Estimates for ideal, clean interfaces

{"formula": "monoclinic Ga2Se3(010) covered by cubic TaIr3(110)", "xc": "ML-predicted r²SCAN+rVV10", "remark": "this method failed a lab check: work of separation", "work of separation (WoS) [J/m^2]": 2.57}
{"formula": "cubic RbF(100) covered by Ruddlesden-Popper Ca3Ti2O7(100)", "xc": "ML-predicted r²SCAN+rVV10", "work of separation (WoS) [J/m^2]": 0.99}
{"formula": "Fm-3m Rh(110) on F-43m CuCl(110)", "xc": "ML-predicted r²SCAN+rVV10", "remark": "this method failed a lab check: work of separation", "work of separation (WoS) [J/m^2]": 1.86}
{"formula": "MoSi-terminated Mo3Si(001) (A15 type)–TiN(001) interface", "xc": "ML-predicted r²SCAN+rVV10", "remark": "this method has passed no lab check, and failed one on pairs that react", "interfacial cleavage energy [J/m^2]": 2.25}